Surrogate-model predictions

When a Ga self-interstitial next to a Ga self-interstitial in monoclinic Ga2O3 is calculated with ML-estimated DFT-HSE06, the complex binding energy for (Ga_i-Ga_i)•• formed from Ga_i• + Ga_i• (positive means attraction) is 0.38 eV.

When a gallium divacancy in GaN is calculated with ML-estimated DFT-HSE06, the complex binding energy for (V_Ga-V_Ga)′′ formed from V_Ga′ + V_Ga′ (positive means attraction) is 0.76 eV.

We ran ML-DFT-HSE06 on a Mo-for-Zr substitution next to a S-for-O substitution in baddeleyite (ZrO2) and found that its complex binding energy for (Mo_Zr-S_O)× formed from Mo_Zr× + S_O× (positive means attraction) is 0.42 eV.

When Be on In's site next to Mo on In's site in bixbyite In2O3 (space group Ia-3) is calculated with ML-estimated DFT-HSE06, the complex binding energy for neutral pair from neutral constituents (positive means attraction) is 2.21 eV.

We ran surrogate DFT-HSE06 on an Al-for-Zn substitution next to a Zr-for-Ga substitution in InGaZnO4 (space group P2/m) (long-range-ordered alloy) and found that its complex binding energy for n-type limit, EF = Ec (positive means attraction) is -0.23 eV.

We ran estimated DFT-HSE06 on a Bi-for-C substitution next to a S-for-C substitution in 3C-SiC and found that its complex binding energy for neutral pair from neutral constituents (positive means attraction) is 0.15 eV.

We ran ML-DFT-HSE06 on an As-for-Zn substitution next to a F-for-Se substitution in ZnSe and found that its complex binding energy for (As_Zn-F_Se)•• formed from As_Zn• + F_Se• (positive means attraction) is 0.25 eV.

We ran ML-DFT-HSE06 on F on O's site next to interstitial Cu in monoclinic HfO2 (space group P21/c) and found that its complex binding energy for (F_O-Cu_i)••• formed from F_O• + Cu_i•• (positive means attraction) is -0.42 eV.

When Hf on Ti's site next to Zn on Ti's site in rutile TiO2 (space group P42/mnm) is calculated with ML-predicted DFT-HSE06, the complex binding energy for neutral pair from neutral constituents (positive means attraction) is 0.07 eV.

When a Sb-for-Si substitution next to interstitial C in alpha-quartz SiO2 (space group P3221) is calculated with ML-estimated DFT-HSE06, the complex binding energy for (Sb_Si-C_i)•• formed from Sb_Si• + C_i• (positive means attraction) is -0.82 eV.

We ran ML-DFT-HSE06 on a P-for-S substitution next to a Sr-for-Mo substitution in molybdenite (MoS2) (space group P63/mmc) and found that its complex binding energy for n-type limit, EF = Ec (positive means attraction) is -0.94 eV.

We ran ML-predicted DFT-HSE06 on a Br-for-N substitution next to a Zr-for-B substitution in BN (space group F-43m) and found that its complex binding energy for n-type limit, EF = Ec (positive means attraction) is 2.02 eV.